Estimates for ideal, clean interfaces

[ML-predicted r2SCAN+rVV10] LaScO₃(100) covered by PbS(110): work of separation = 0.9 J/m²
[ML-predicted r2SCAN+rVV10] I4/mcm Pt3Ge(101) on Fd-3m LaMg2(111): work of separation = 3.8 J/m²
[ML-predicted r2SCAN+rVV10] R-3m MoB2(10-14) on P63/mmc Ti2GaN(0001): work of separation = 5.1 J/m²
[ML-predicted r2SCAN+rVV10] Pm-3m ThTe(110) on Pm-3m HfIr3(111): work of separation = 3.2 J/m²
[ML-predicted r2SCAN+rVV10] AgBr(111) covered by Bi₂O₂Se(112): work of separation = 0.7 J/m²
[ML-predicted r2SCAN+rVV10] ZnO(101̄0) covered by AlN(0001)A: work of separation = 3 J/m²
[ML-predicted r2SCAN+rVV10] I4/mmm MoSi2(101) on Cmcm TiSi2(021): work of separation = 2.8 J/m²
[ML-predicted r2SCAN+rVV10] Ru(0001) on a SrMoO₄(001) substrate (remark: this method failed a lab check: a work of adhesion's change between two substrates): work of separation = 1 J/m²
[ML-predicted r2SCAN+rVV10] BaSb₂O₆(101̄2) covered by BiAlO₃(112̄0): work of separation = 1.5 J/m²
[ML-predicted r2SCAN+rVV10] CaZn₂P₂(0001) covered by WC(101̄0) (remark: this method failed a lab check: work of separation): work of separation = 1.4 J/m²
[ML-predicted r2SCAN+rVV10] CuAl₂(211) covered by Mo₅Ge₃(101): work of separation = 3.1 J/m²
[ML-predicted r2SCAN+rVV10] Ni(001) on a TiAl-terminated Ti₃AlN(111) substrate (remark: this method has passed no lab check, and failed one on pairs that react): work of separation = 5.1 J/m²
[ML-predicted r2SCAN+rVV10] ZnGa₂O₄(111) covered by PrMg₂(111) (remark: this method failed a lab check: work of separation): work of separation = 3.3 J/m²
[ML-predicted r2SCAN+rVV10] CuAlTe₂(110) covered by PtGe₂(110) (remark: this method failed a lab check: work of separation): work of separation = 0.7 J/m²
[ML-predicted r2SCAN+rVV10] Cs₂P₃(111) covered by RbCaF₃(110): work of separation = 0.4 J/m²
[ML-predicted r2SCAN+rVV10] P63/mmc Co(10-11) on R-3c Ga2O3(0001) (remark: this method failed a lab check: work of separation): work of separation = 1.7 J/m²